Machine-learning estimates, not calculations

ML-hybrid DFT (HSE06) predicts that a pair made of a Sn-on-C substitution and a vanadium-on-C substitution in 3C-SiC has a binding energy (positive if they attract) (Sn_C(+1) + vanadium_C(+1) → Sn_C–vanadium_C(+2)) of 0.21 eV.

ML-hybrid DFT (HSE06) predicts that a pair made of Cu at an interstitial site and H at an interstitial site (Cuᵢ–Hᵢ) in m-HfO₂ has a binding energy (positive if they attract) (Fermi level at the host's own trapped hole's level) of -0.79 eV.

ML-predicted hybrid DFT (HSE06) predicts that a pair made of substitutional Ag and Na at an interstitial site (Ag(Si)–Naᵢ) in diamond cubic Si has a binding energy (positive if they attract) (between neutral defects) of 1.14 eV.

estimated hybrid DFT (HSE06) predicts that Ag on Zr's site next to Zr on Hf's site in HfZrO4 [Pc] (an ordered alloy) has a binding energy (positive if they attract) (Fermi level at mid-gap) of 0.2 eV.